At the ML model of a dielectric-dependent hybrid + spin-orbit coupling level, La0.5Y0.5Al0.5Sc0.5O3/Ba0.5Ca0.5Sn0.25Ge0.75O3 on SrTiO3(001) (remark: this method failed a lab check) shows a conduction band lineup (Ba0.5Ca0.5Sn0.25Ge0.75O3 measured from La0.5Y0.5Al0.5Sc0.5O3) of -4.02 eV.